Machine-learning estimates, not calculations

ZnSe [F-43m], interstitial Ru atom, q = +2, zinc-blende by ML-estimated r2SCAN → migration barrier 1.13 eV
wurtzite BeO, nearest-neighbour configuration of interstitial F and one Mo atom in place of a host Be atom by ML-predicted HSE06 (remark: shallow levels aren't counted) → transition level for -1/-2 relative to the VBM 8.5 eV